{"formula": "Al4Mn3Co", "sg": "P4/mmm", "xc": "ML-r2SCAN", "bulk modulus [GPa]": 113}